Estimates, from a fitted model

Columns: ML-estimated average atomic volume [Å³]; ML-estimated Debye temperature [K]; ML-estimated formation enthalpy [eV per atom]; ML-estimated bulk modulus K [GPa]; ML-estimated linear coefficient of thermal expansion [ppm/K]
PSCF11 = 14.3 183 -2.09 9 31
K3Ag2LiTeO6 (Cc) = 15.9 273 -1.38 50 23
Bi2H3As3O12 = 12.0 320 -1.34 57 14
K2LiAlInP3 = 24 299 -0.66 35 19
Ge0.06C0.94 = 6.7 1573 0.12 330 2.3
ZrTe6N6 = 22 199 0.23 27 20
BaP4Ag8 = 19.4 214 -0.21 70 18
RbPH2OF6 = 13.5 233 -2.47 16 32